Estimates for ideal, clean interfaces

sodium yttrium sulfide (101̄4)/cubic lead titanate (100) junction / ML-r2SCAN+rVV10 / work of separation: 1.8 J/m²
ZrPtGe(001)/platinum manganese (001) junction / ML-r2SCAN+rVV10 / work of separation: 3.9 J/m²